Estimates for ideal, clean interfaces

crystal	functional	remark	work of separation [J/m²]
P63mc KSnAs(10-10) on Pa-3 RuSe2(100)	ML-predicted r²SCAN+rVV10	-	0.85
orthorhombic Li2PdO2 (001) on top of orthorhombic Ca2Si (100)	ML-predicted r²SCAN+rVV10	-	1.05
Fd-3m LaRh2(111) on Fm-3m CoSi2(110)	ML-predicted r²SCAN+rVV10	-	3.11
V-terminated SrVO3 (001) with a Ta (110) overlayer	ML-predicted r²SCAN+rVV10	this method has passed no lab check, and failed one on pairs that react	3.65
tetragonal MoSi2 (101) on top of hexagonal La (0001)	ML-predicted r²SCAN+rVV10	-	3.16
antiferroelectric PbZrO3 (001) on top of tetragonal CdSnP2 (100)	ML-predicted r²SCAN+rVV10	-	0.67
Ama2 Sr2SnS4(010) on Fddd Sc2Te3(001)	ML-predicted r²SCAN+rVV10	-	0.74
Fm-3m GeTe(100) on P42/ncm AuBr(001)	ML-predicted r²SCAN+rVV10	-	0.28